Output of a DFT surrogate (not calculations):

At the ML-r2SCAN level, YRuGa₃ [Pm3̄m] shows an elastic shear modulus of 66 GPa.
According to ML-r2SCAN, Y₂Pd₄GaP₃ [P4̄m2] has an elastic shear modulus of 39.4 GPa.
According to ML-r2SCAN, Nb₂₂Si₆Ni₃C₆ [Cmcm] has an elastic shear modulus of 121 GPa.
At the ML-r2SCAN level, LaIr4Si6 [I-42m] shows an elastic shear modulus of 92 GPa.